Values estimated by a neural network for real and hypothetical materials (not first-principles results):

Q: What does ML-r2SCAN+U give for monoclinic Mn3OF8 (space group Cc, No. 9)?
A: The B0 is 37 GPa.

Task: estimate the ML-r2SCAN result for a single K ↔ Ta site swap in monoclinic KTa3O8 (space group P2_1/c, No. 14) (charge: 0).
Answer: ΔE for site exchange of a nearby atom pair 4.9 eV